ML estimates for possibly hypothetical materials (not first-principles results):

Task: estimate the ML-r²SCAN+rVV10 result for Rb2S7Sb4 (I4/mcm).
Answer: m_h 1.59 mₑ

Task: estimate the ML-r2SCAN meta-GGA result for As3Li5Si (P21/c).
Answer: m_h 0.72 mₑ

Q: What does ML-r²SCAN+rVV10 give for C4H16N2O8S2Zn (C2/m)?
A: The m_h is 9.6 mₑ.

Task: estimate the ML-r²SCAN+rVV10 result for CsCuPaTe3 (P2/m).
Answer: m_h 11.2 mₑ

Q: What does ML-r2SCAN meta-GGA give for Ac2N3Y (Immm)?
A: The m_h is 0.57 mₑ.

Q: What does ML-r2SCAN meta-GGA give for Bi2F8Sr (I422)?
A: The m_h is 2.51 mₑ.

Task: estimate the ML-r²SCAN+rVV10 result for Mn3PtS8 (R-3m).
Answer: m_h 1.31 mₑ

Task: estimate the ML-r2SCAN meta-GGA result for O8SrThV2 (I-4m2).
Answer: m_h 3.9 mₑ